A machine-learned model estimated all of the following values to approximate the stated functional; they are not calculations or measurements. Some random noise has been added.

As for a single Na atom replacing Si in the first coordination shell of S at a site normally held by Si in silicon, the complex binding energy (sum of the two neutral formation energies minus that of the neutral pair) with ML-predicted HSE06 comes out at 3.2 eV.
The ML-predicted HSE06 result for the incremental binding energy (separate cluster and interstitial minus the combined complex, all neutral) of the vacancy-centred Sb4V cluster in Si (Fd-3m) after capturing the Ru_i defect is 1.24 eV.
Q: What is the ML-predicted r2SCAN segregation energy for an interface between YSi (CrB type) and Ge(110) containing an interstitial Al atom (remark: an idealized interface)? A: -2.9 eV.
The short answer is that the ML-predicted r2SCAN interface segregation energy (referenced to the dopant inside the semiconductor, negative if the best interface site attracts it) for an interstitial Co atom at the interface of SiGe(001) with an overlayer of W (bcc) (remark: an idealized interface) is -2.50 eV.
Within ML-predicted HSE06, the interstitial-to-cluster binding energy for the defect in Si (Fd-3m) made by adding an interstitial vanadium atom to a vacancy decorated with three N on adjacent substitutional sites (remark: all defects neutral) comes to about 1.5 eV.
